GaN/Mg0.375Zn0.625O on In0.3125Ga0.6875N(0001) by ML-HSE06+SOC (remark: this method failed a lab check) -> conduction-band offset (Mg₀.₃₇₅Zn₀.₆₂₅O minus GaN) 0.24 eV
Al₀.₁₂₅Ga₀.₈₇₅As₀.₈₇₅P₀.₁₂₅/Ge on InAs(001) by ML-HSE06+SOC (remark: this method failed a lab check) -> conduction-band offset (Ge minus Al₀.₁₂₅Ga₀.₈₇₅As₀.₈₇₅P₀.₁₂₅) -0.20 eV
Al0.6875Ga0.3125Sb/Al0.0625Ga0.9375Sb on ZnS0.25Te0.75(001) by ML-HSE06+SOC (remark: this method failed a lab check) -> conduction-band offset (Al₀.₀₆₂₅Ga₀.₉₃₇₅Sb minus Al₀.₆₈₇₅Ga₀.₃₁₂₅Sb) -0.03 eV
In₀.₁₂₅Al₀.₈₁₂₅Ga₀.₀₆₂₅N/Ga₀.₁₂₅Al₀.₈₇₅N on GaN(101̄0) by ML-HSE06+SOC (remark: this method failed a lab check) -> conduction-band offset (Al₀.₈₇₅Ga₀.₁₂₅N minus In₀.₁₂₅Al₀.₈₁₂₅Ga₀.₀₆₂₅N) 0.50 eV
In₀.₃₇₅Al₀.₄₃₇₅Ga₀.₁₈₇₅Sb/AlSb on GaAs₀.₆₂₅Sb₀.₃₇₅(001) by ML-HSE06+SOC (remark: this method failed a lab check) -> conduction-band offset (AlSb minus In₀.₃₇₅Al₀.₄₃₇₅Ga₀.₁₈₇₅Sb) -0.04 eV
Zn₀.₆₂₅Cd₀.₃₇₅Se₀.₈₇₅Te₀.₁₂₅/Zn₀.₆₂₅Cd₀.₃₇₅S₀.₁₂₅Se₀.₈₇₅ on InAs(110) by ML-HSE06+SOC (remark: this method failed a lab check) -> conduction-band offset (Zn₀.₆₂₅Cd₀.₃₇₅S₀.₁₂₅Se₀.₈₇₅ minus Zn₀.₆₂₅Cd₀.₃₇₅Se₀.₈₇₅Te₀.₁₂₅) -0.07 eV
InP₀.₃₁₂₅As₀.₆₈₇₅/In₀.₁₂₅Al₀.₇₅Ga₀.₁₂₅Sb on InAs(001) by ML-HSE06+SOC (remark: this method failed a lab check) -> conduction-band offset (In₀.₁₂₅Al₀.₇₅Ga₀.₁₂₅Sb minus InAs₀.₆₈₇₅P₀.₃₁₂₅) 1.21 eV
Al0.625Ga0.375N/In0.25Ga0.75N on ZnO(0001) by ML-HSE06+SOC (remark: this method failed a lab check) -> conduction-band offset (In₀.₂₅Ga₀.₇₅N minus Al₀.₆₂₅Ga₀.₃₇₅N) -1.31 eV
MgS0.625Se0.375/Si0.4375Ge0.5625 on Ge(001) by ML-HSE06+SOC (remark: this method failed a lab check) -> conduction-band offset (Si₀.₄₃₇₅Ge₀.₅₆₂₅ minus MgS₀.₆₂₅Se₀.₃₇₅) -0.49 eV
In0.1875Ga0.8125As0.6875Sb0.3125/In0.1875Al0.8125As0.5Sb0.5 on In0.125Al0.875Sb(001) by ML-HSE06+SOC (remark: this method failed a lab check) -> conduction-band offset (In₀.₁₈₇₅Al₀.₈₁₂₅As₀.₅Sb₀.₅ minus In₀.₁₈₇₅Ga₀.₈₁₂₅As₀.₆₈₇₅Sb₀.₃₁₂₅) 0.95 eV
GaAs0.1875Sb0.8125/In0.625Ga0.375As0.625Sb0.375 on GaSb(001) by ML-HSE06+SOC (remark: this method failed a lab check) -> conduction-band offset (In₀.₆₂₅Ga₀.₃₇₅As₀.₆₂₅Sb₀.₃₇₅ minus GaAs₀.₁₈₇₅Sb₀.₈₁₂₅) -0.42 eV
Al0.5625Ga0.4375Sb/GaAs0.5Sb0.5 on GaAs(110) by ML-HSE06+SOC (remark: this method failed a lab check) -> conduction-band offset (GaAs₀.₅Sb₀.₅ minus Al₀.₅₆₂₅Ga₀.₄₃₇₅Sb) 0.27 eV
Ga₀.₆₂₅Al₀.₃₇₅Sb/Al₀.₁₈₇₅In₀.₈₁₂₅P on Al₀.₃₇₅Ga₀.₆₂₅Sb(110) by ML-HSE06+SOC (remark: this method failed a lab check) -> conduction-band offset (In₀.₈₁₂₅Al₀.₁₈₇₅P minus Al₀.₃₇₅Ga₀.₆₂₅Sb) -0.83 eV
In0.375Ga0.625As/In0.25Al0.75As0.5625Sb0.4375 on GaSb(001) by ML-HSE06+SOC (remark: this method failed a lab check) -> conduction-band offset (In₀.₂₅Al₀.₇₅As₀.₅₆₂₅Sb₀.₄₃₇₅ minus In₀.₃₇₅Ga₀.₆₂₅As) 1.06 eV
Hg0.1875Mg0.8125S/In0.8125Ga0.1875As0.5P0.5 on InP(001) by ML-HSE06+SOC (remark: this method failed a lab check) -> conduction-band offset (In₀.₈₁₂₅Ga₀.₁₈₇₅As₀.₅P₀.₅ minus Hg₀.₁₈₇₅Mg₀.₈₁₂₅S) -0.48 eV
GaAs/In0.6875Al0.125Ga0.1875P on GaAs0.5P0.5(001) by ML-HSE06+SOC (remark: this method failed a lab check) -> conduction-band offset (In₀.₆₈₇₅Al₀.₁₂₅Ga₀.₁₈₇₅P minus GaAs) 0.00 eV
In₀.₁₈₇₅Ga₀.₈₁₂₅As₀.₃₇₅P₀.₆₂₅/In₀.₃₁₂₅Al₀.₄₃₇₅Ga₀.₂₅As₀.₃₁₂₅P₀.₆₈₇₅ on GaAs(001) by ML-HSE06+SOC (remark: this method failed a lab check) -> conduction-band offset (In₀.₃₁₂₅Al₀.₄₃₇₅Ga₀.₂₅As₀.₃₁₂₅P₀.₆₈₇₅ minus In₀.₁₈₇₅Ga₀.₈₁₂₅As₀.₃₇₅P₀.₆₂₅) 0.06 eV
Ga₀.₃₁₂₅In₀.₆₈₇₅As/AlP₀.₃₁₂₅As₀.₆₈₇₅ on InAs₀.₁₂₅P₀.₈₇₅(001) by ML-HSE06+SOC (remark: this method failed a lab check) -> conduction-band offset (AlAs₀.₆₈₇₅P₀.₃₁₂₅ minus In₀.₆₈₇₅Ga₀.₃₁₂₅As) 0.59 eV
InP/Al₀.₂₅In₀.₇₅As on In₀.₆₂₅Al₀.₃₇₅As(001) by ML-HSE06+SOC (remark: this method failed a lab check) -> conduction-band offset (In₀.₇₅Al₀.₂₅As minus InP) -0.13 eV
Sn₀.₀₆₂₅Ge₀.₉₃₇₅/Ge₀.₃₄₃₇₅Si₀.₆₅₆₂₅ on Si₀.₁₂₅Ge₀.₈₇₅(001) by ML-HSE06+SOC (remark: this method failed a lab check) -> conduction-band offset (Si₀.₆₅₆₂₅Ge₀.₃₄₃₇₅ minus Ge₀.₉₃₇₅Sn₀.₀₆₂₅) -0.42 eV
Ga₀.₆₈₇₅In₀.₃₁₂₅Sb/In₀.₈₁₂₅Al₀.₁₈₇₅As₀.₆₈₇₅P₀.₃₁₂₅ on ZnSe(110) by ML-HSE06+SOC (remark: this method failed a lab check) -> conduction-band offset (In₀.₈₁₂₅Al₀.₁₈₇₅As₀.₆₈₇₅P₀.₃₁₂₅ minus In₀.₃₁₂₅Ga₀.₆₈₇₅Sb) 0.02 eV
In0.0625Al0.9375P/GaAs0.625P0.375 on InAs(001) by ML-HSE06+SOC (remark: this method failed a lab check) -> conduction-band offset (GaAs₀.₆₂₅P₀.₃₇₅ minus In₀.₀₆₂₅Al₀.₉₃₇₅P) -0.09 eV
Ge₀.₈₇₅Si₀.₁₂₅/ZnSe on Ge₀.₉Sn₀.₁(001) by ML-HSE06+SOC (remark: this method failed a lab check) -> conduction-band offset (ZnSe minus Si₀.₁₂₅Ge₀.₈₇₅) 0.11 eV
CdSe/Al0.6875Ga0.3125Sb on GaSb(001) by ML-HSE06+SOC (remark: this method failed a lab check) -> conduction-band offset (Al₀.₆₈₇₅Ga₀.₃₁₂₅Sb minus CdSe) 1.25 eV
Ga₀.₃₁₂₅Al₀.₆₈₇₅As/In₀.₃₁₂₅Al₀.₆₈₇₅As₀.₃₇₅Sb₀.₆₂₅ on InP(001) by ML-HSE06+SOC (remark: this method failed a lab check) -> conduction-band offset (In₀.₃₁₂₅Al₀.₆₈₇₅As₀.₃₇₅Sb₀.₆₂₅ minus Al₀.₆₈₇₅Ga₀.₃₁₂₅As) 0.27 eV
In0.25Ga0.75As0.75Sb0.25/Cd0.625Mg0.375S on InP(001) by ML-HSE06+SOC (remark: this method failed a lab check) -> conduction-band offset (Cd₀.₆₂₅Mg₀.₃₇₅S minus In₀.₂₅Ga₀.₇₅As₀.₇₅Sb₀.₂₅) 0.24 eV
Ge₀.₈₁₂₅Si₀.₁₈₇₅/In₀.₃₁₂₅Al₀.₃₇₅Ga₀.₃₁₂₅As on Zn₀.₉₃₇₅Mg₀.₀₆₂₅Te(110) by ML-HSE06+SOC (remark: this method failed a lab check) -> conduction-band offset (In₀.₃₁₂₅Al₀.₃₇₅Ga₀.₃₁₂₅As minus Si₀.₁₈₇₅Ge₀.₈₁₂₅) 0.30 eV
Ge/GaAs0.1875P0.375Sb0.4375 on Ge(110) by ML-HSE06+SOC (remark: this method failed a lab check) -> conduction-band offset (GaAs₀.₁₈₇₅P₀.₃₇₅Sb₀.₄₃₇₅ minus Ge) 0.17 eV
In0.5Ga0.5Sb/Al0.875Ga0.125Sb on GaSb(001) by ML-HSE06+SOC (remark: this method failed a lab check) -> conduction-band offset (Al₀.₈₇₅Ga₀.₁₂₅Sb minus In₀.₅Ga₀.₅Sb) 0.55 eV
In0.625Al0.0625Ga0.3125P/GaAs on In0.5Ga0.5P(001) by ML-HSE06+SOC (remark: this method failed a lab check) -> conduction-band offset (GaAs minus In₀.₆₂₅Al₀.₀₆₂₅Ga₀.₃₁₂₅P) -0.09 eV
InAs0.375P0.625/Al0.5Ga0.5Sb on In0.9375Ga0.0625As(001) by ML-HSE06+SOC (remark: this method failed a lab check) -> conduction-band offset (Al₀.₅Ga₀.₅Sb minus InAs₀.₃₇₅P₀.₆₂₅) 1.01 eV
In0.75Al0.25P/GaAs0.5625Sb0.4375 on InP(001) by ML-HSE06+SOC (remark: this method failed a lab check) -> conduction-band offset (GaAs₀.₅₆₂₅Sb₀.₄₃₇₅ minus In₀.₇₅Al₀.₂₅P) -0.21 eV